Machine-learning estimates, not calculations

When the carbon-lithium pair (C_i–Li_i) in monoclinic hafnia is calculated with estimated HSE (remark: shallow levels aren't counted), the transition level above valence band (-1/-2) is 4.94 eV.